Machine-learning estimates, not calculations

Calculations on a film of Ti5Si3 (10-10) [P63/mcm] on LiI (110) [Fm-3m] with ML-predicted r2SCAN+rVV10 (remark: this method failed a lab check: work of separation) yield a work of separation per unit area of 1.05 J/m².
Calculations on a film of Ag2F (01-11) [P-3m1] on MoTe2 (001) [P21/m] with ML-predicted r2SCAN+rVV10 yield a work of separation per unit area of 0.79 J/m².
Calculations on a film of FePt (001) [P4/mmm] on SrSn (001) [Cmcm] with ML-predicted r2SCAN+rVV10 yield a work of separation per unit area of 2.24 J/m².
Calculations on a film of TaN (11-20) [P-62m] on AuSn (10-10) [P63/mmc] with ML-predicted r2SCAN+rVV10 yield a work of separation per unit area of 1.15 J/m².
With ML-predicted r2SCAN+rVV10, we obtain for Pbam Ti9Se2(100) on P63/mmc Ti(0001) a work of separation per unit area of 3.98 J/m².
With ML-predicted r2SCAN+rVV10, we obtain for the Re (0001)/LiAlO2 (100) (γ-LiAlO2 structure) interface (remark: this method failed a lab check: a work of adhesion's change between two substrates) an interface separation energy of 0.68 J/m².
Calculations on a film of CuTe (001) [Pmmn] on AlN (10-10) [P63mc] with ML-predicted r2SCAN+rVV10 (remark: this method failed a lab check: work of separation) yield a work of separation per unit area of 0.39 J/m².
Calculations on a film of LaSn3 (111) [Pm-3m] on Co2MnSi (111) [Fm-3m] with ML-predicted r2SCAN+rVV10 yield a work of separation per unit area of 2.97 J/m².
With ML-predicted r2SCAN+rVV10, we obtain for a film of HfO2 (110) [Fm-3m] on La2O3 (0001) [P-3m1] a work of separation per unit area of 2.04 J/m².
With ML-predicted r2SCAN+rVV10, we obtain for I4/mmm MoSi2(001) on Fm-3m TaC(100) a work of separation per unit area of 3.52 J/m².
With ML-predicted r2SCAN+rVV10, we obtain for a film of Mo3Te4 (10-11) [R-3] on Pb (100) [Fm-3m] a work of separation per unit area of 0.7 J/m².
Calculations on a film of CaF2 (111) [Fm-3m] on AgInO2 (01-12) [R-3m] with ML-predicted r2SCAN+rVV10 yield a work of separation per unit area of 0.71 J/m².
Calculations on a film of PtSi (101) [Pnma] on PtTe2 (0001) [P-3m1] with ML-predicted r2SCAN+rVV10 yield a work of separation per unit area of 1.12 J/m².
Calculations on the Os (0001)/TiO2 (110) (brookite structure) interface with ML-predicted r2SCAN+rVV10 (remark: this method failed a lab check: a work of adhesion's change between two substrates) yield an interface separation energy of 1.31 J/m².
With ML-predicted r2SCAN+rVV10, we obtain for Pnma MoO3(100) on R-3m SrCN2(01-12) a work of separation per unit area of 0.53 J/m².
With ML-predicted r2SCAN+rVV10, we obtain for the La (111)/Al2O3 (0001) (corundum structure) interface (remark: this method failed a lab check: a work of adhesion's change between two substrates) an interface separation energy of 1.9 J/m².
Calculations on a film of Nb (100) [Im-3m] on AgI (110) [F-43m] with ML-predicted r2SCAN+rVV10 (remark: this method failed a lab check: work of separation) yield a work of separation per unit area of 1.88 J/m².
Calculations on a film of TlInSe2 (110) [I4/mcm] on SnO2 (110) [P42/mnm] with ML-predicted r2SCAN+rVV10 yield a work of separation per unit area of 0.67 J/m².
With ML-predicted r2SCAN+rVV10, we obtain for a film of SrCaGe (001) [Pnma] on GeO2 (10-10) [P3121] a work of separation per unit area of 2.79 J/m².
With ML-predicted r2SCAN+rVV10, we obtain for a film of Co2FeAl (110) [Fm-3m] on ZnGa2O4 (110) [Fd-3m] (remark: this method failed a lab check: work of separation) a work of separation per unit area of 1.77 J/m².
With ML-predicted r2SCAN+rVV10, we obtain for a film of PtSn (10-11) [P63/mmc] on ScSi (111) [Cmcm] a work of separation per unit area of 2.65 J/m².
With ML-predicted r2SCAN+rVV10, we obtain for a film of TiW (110) [Fd-3m] [bcc (110)] on BaAg2 (112) [Imma] a work of separation per unit area of 2.21 J/m².
Calculations on a film of PrPt2 (110) [Fd-3m] on B6As (10-11) [R-3m] with ML-predicted r2SCAN+rVV10 (remark: this method failed a lab check: work of separation) yield a work of separation per unit area of 3.34 J/m².
Calculations on a film of Ta5N6 (0001) [P63/mcm] on YB12 (111) [Fm-3m] with ML-predicted r2SCAN+rVV10 yield a work of separation per unit area of 4 J/m².
Calculations on a film of PtTe (0001) [R-3m] on SiO2 (100) [P41212] with ML-predicted r2SCAN+rVV10 (remark: this method failed a lab check: work of separation) yield a work of separation per unit area of 1.05 J/m².
Calculations on a film of PdCu3 (111) [Pm-3m] on Ga (001) [Cmce] with ML-predicted r2SCAN+rVV10 yield a work of separation per unit area of 2.61 J/m².
With ML-predicted r2SCAN+rVV10, we obtain for the CuAu (101)/O-terminated PtCoO2 (01−11) (delafossite structure) interface (remark: this method has passed no lab check, and failed one on pairs that react) an interface separation energy of 1.8 J/m².
Calculations on a film of La (100) [Fm-3m] on Mg4Nb2O9 (0001) [P-3c1] with ML-predicted r2SCAN+rVV10 (remark: this method failed a lab check: work of separation) yield a work of separation per unit area of 1.28 J/m².
With ML-predicted r2SCAN+rVV10, we obtain for a film of Hf (0001) [P63/mmc] on Pd (111) [Fm-3m] a work of separation per unit area of 5.46 J/m².
Calculations on P63/mmc Cd(0001) on P63/mmc Co(10-11) with ML-predicted r2SCAN+rVV10 yield a work of separation per unit area of 2.18 J/m².
Calculations on a film of Ir2P (110) [Fm-3m] on Nb2B3 (010) [Cmcm] with ML-predicted r2SCAN+rVV10 yield a work of separation per unit area of 4.48 J/m².
Calculations on a film of Ti (10-11) [P63/mmc] on YAlO3 (100) [Pnma] with ML-predicted r2SCAN+rVV10 (remark: this method failed a lab check: work of separation) yield a work of separation per unit area of 2.62 J/m².